{"compound": "MgTa3S6", "space_group": "P6_322", "method": "ML-r²SCAN", "ε1 at 633 nm": 13.0}
{"compound": "La2Pd4AgBi3", "space_group": "C2/m", "method": "ML-r²SCAN", "ε1 at 633 nm": 1.4}
{"compound": "SrCa2MgMn", "space_group": "P4/mmm", "method": "ML-r²SCAN", "ε1 at 633 nm": -6.8}
{"compound": "NbTi2MoP4", "space_group": "Amm2", "method": "ML-r²SCAN", "ε1 at 633 nm": 4.2}
{"compound": "Co2Ni2Ag", "space_group": "P4_2/mnm", "method": "ML-r²SCAN", "ε1 at 633 nm": -12.2}
{"compound": "YSn4Zn8", "space_group": "I4/mmm", "method": "ML-r²SCAN", "ε1 at 633 nm": -19.9}
{"compound": "LaSc5Mg4", "space_group": "P4/mmm", "method": "ML-r²SCAN", "ε1 at 633 nm": -5.4}
{"compound": "Cu5GeCo", "space_group": "Cm", "method": "ML-r²SCAN", "ε1 at 633 nm": -9.3}
{"compound": "Ho4CSe3", "space_group": "Cmmm", "method": "ML-r²SCAN", "ε1 at 633 nm": 3.3}
{"compound": "La3Y4S8", "space_group": "C2/m", "method": "ML-r²SCAN", "ε1 at 633 nm": -0.5}
{"compound": "Ce4IrRu3O16", "space_group": "Cmcm", "method": "ML-r²SCAN", "ε1 at 633 nm": 6.2}
{"compound": "CoPdAs6", "space_group": "C2/m", "method": "ML-r²SCAN", "ε1 at 633 nm": 16.1}